## AuZn/4H-SiC(000-1) Schottky junction
ML-r2SCAN with HSE06 band edges results
remark: this method failed a lab check
n-type Schottky barrier height: 2.59 eV

## Zr3Ir on InGaP2(001)
ML-r2SCAN with HSE06 band edges results
remark: this method failed a lab check
n-type Schottky barrier height: 0.67 eV

## rhodium silicide/6H-SiC(000-1) Schottky junction
ML-r2SCAN with HSE06 band edges results
remark: this method failed a lab check
n-type Schottky barrier height: 1.25 eV

## PdTe2 on SiGe(001)
ML-r2SCAN with HSE06 band edges results
remark: this method failed a lab check
n-type Schottky barrier height: 0.65 eV

## NbPd3 on β-Ga2O3(010)
ML-r2SCAN with HSE06 band edges results
remark: this method failed a lab check
n-type Schottky barrier height: 0.45 eV

## HfRu/silicon(001) Schottky junction, with Ir segregated at the interface
ML-r2SCAN with HSE06 band edges results
remark: this method failed a lab check
n-type Schottky barrier height: 0.47 eV

## MoNi3 on Si(110)
ML-r2SCAN with HSE06 band edges results
remark: this method failed a lab check
n-type Schottky barrier height: 0.54 eV

## FeCo2Al/α-Ga2O3(0001) Schottky junction
ML-r2SCAN with HSE06 band edges results
remark: this method failed a lab check
n-type Schottky barrier height: 0.42 eV

## Ni2In3/silicon(001) Schottky junction
ML-r2SCAN with HSE06 band edges results
remark: this method failed a lab check
n-type Schottky barrier height: 0.56 eV

## lanthanum monogermanide/AlGaN2(000-1) Schottky junction
ML-r2SCAN with HSE06 band edges results
remark: this method failed a lab check
n-type Schottky barrier height: 2.16 eV

## ScNi/diamond(001) Schottky junction
ML-r2SCAN with HSE06 band edges results
remark: this method failed a lab check
n-type Schottky barrier height: 4.08 eV

## platinum monogermanide/AlGaN2(0001) Schottky junction
ML-r2SCAN with HSE06 band edges results
remark: this method failed a lab check
n-type Schottky barrier height: 2.11 eV

## niobium trialuminide/silicon(001) Schottky junction
ML-r2SCAN with HSE06 band edges results
remark: this method failed a lab check
n-type Schottky barrier height: 0.37 eV

## titanium trialuminide/AlGaSb2(001) Schottky junction
ML-r2SCAN with HSE06 band edges results
remark: this method failed a lab check
n-type Schottky barrier height: 0.43 eV

## PtTe/InAlAs2(001) Schottky junction
ML-r2SCAN with HSE06 band edges results
remark: this method failed a lab check
n-type Schottky barrier height: 0.74 eV

## ditungsten boride/In2AsP(001) Schottky junction
ML-r2SCAN with HSE06 band edges results
remark: this method failed a lab check
n-type Schottky barrier height: -0.02 eV